SiSe [C2] was studied in ML-HSE06, where its estimated bandgap equals 1.12 eV.